* rhombohedral B₂CrO₆Sc (R3̄), (112̄0)-oriented surface, from the bulk band edges: ML-r2SCAN+U ionization potential 7.0 eV
* triclinic CrIn₂O₆Zn (P1), (001)-oriented surface, from the bulk band edges: ML-r2SCAN+U ionization potential 5.8 eV